Within ML-HSE06, the (010) surface of mercury(II) fluoride (HgF2) (Pbcn) (from the bulk band edges) is found to have a valence band maximum below the vacuum level of 8.95 eV.
Within ML-r2SCAN, the (010) surface of RbNa2BO3 (Pmmn) (from the bulk band edges) is found to have a valence band maximum below the vacuum level of 3.02 eV.
Within ML-HSE06, Ru3Hf2Ba5F30(001) (P-4m2) (from the bulk band edges) is found to have a valence band maximum below the vacuum level of 8.18 eV.
Within ML-HSE06, InLiK2P2(010) (Ibam) (from the bulk band edges) is found to have a valence band maximum below the vacuum level of 2.29 eV.
The (10-1) surface of Ca3MnFe2O8 (P21) (from the bulk band edges) was studied in ML-HSE06, where its valence band maximum below the vacuum level equals 6.50 eV.
The (001) surface of C9H11Ca2NO13 (P-1) (from the bulk band edges) was studied in ML-r²SCAN+rVV10, where its valence band maximum below the vacuum level equals 6.55 eV.
Within ML-r²SCAN+U+rVV10, WRb2F6(110) (C2/m) (from the bulk band edges) is found to have a valence band maximum below the vacuum level of 4.83 eV.
Ga4Ba3O9(110) (Cmm2) (from the bulk band edges) was studied in ML-HSE06, where its valence band maximum below the vacuum level equals 6.33 eV.
Within ML-r2SCAN, the (010) surface of Ga2Sn2O5 (P2/c) (from the bulk band edges) is found to have a valence band maximum below the vacuum level of 5.58 eV.
The (10-14) surface of PrAu3F12 (R-3c) (from the bulk band edges) was studied in ML-HSE06 (remark: 4f levels left out), where its valence band maximum below the vacuum level equals 10.31 eV.
Within ML-HSE06, ordered Al0.6Ga0.4P(100) (F-43m) (from the bulk band edges) is found to have a valence band maximum below the vacuum level of 5.73 eV.
Within ML-r2SCAN, Sc2Zn2O5(11-20) (R3m) (from the bulk band edges) is found to have a valence band maximum below the vacuum level of 5.30 eV.
Within ML-r²SCAN+rVV10, ordered Mg0.8Zn0.2Se(11-20) (R3m) (from the bulk band edges) is found to have a valence band maximum below the vacuum level of 6.27 eV.
Within ML-HSE06, VScLiCl6(11-23) (P-31c) (from the bulk band edges) is found to have a valence band maximum below the vacuum level of 6.70 eV.
VSnF5(101) (Immm) (from the bulk band edges) was studied in ML-HSE06, where its valence band maximum below the vacuum level equals 6.47 eV.
C2H4FeN8O2(10-1) (P-1) (from the bulk band edges) was studied in ML-r²SCAN+rVV10, where its valence band maximum below the vacuum level equals 4.99 eV.
Na2Se2O7(010) (P-1) (from the bulk band edges) was studied in ML-r2SCAN, where its valence band maximum below the vacuum level equals 8.11 eV.
MnMgY2O6(31-1) (C2/m) (from the bulk band edges) was studied in ML-HSE06, where its valence band maximum below the vacuum level equals 7.52 eV.
Within ML-HSE06, the (-212) surface of FeAuF6 (P-1) (from the bulk band edges) is found to have a valence band maximum below the vacuum level of 10.34 eV.
Within ML-r²SCAN+U+rVV10, C4H12N2O10Fe2V2(001) (P2_1/c) (from the bulk band edges) is found to have a valence band maximum below the vacuum level of 4.98 eV.
The (1-10) surface of PdTaO3(BO3) (P-3) (from the bulk band edges) was studied in ML-r2SCAN, where its valence band maximum below the vacuum level equals 7.94 eV.
Within ML-HSE06, the (201) surface of BaSm2PtO5 (P4/mbm) (from the bulk band edges) (remark: 4f levels left out) is found to have a valence band maximum below the vacuum level of 4.91 eV.
Within ML-r²SCAN+rVV10, the (051) surface of Fr2K2GdGe2Cl11 (Pmm2) (from the bulk band edges) is found to have a valence band maximum below the vacuum level of 5.66 eV.
The (-412) surface of NiTiSi2O7 (P1) (from the bulk band edges) was studied in ML-r²SCAN+U, where its valence band maximum below the vacuum level equals 8.01 eV.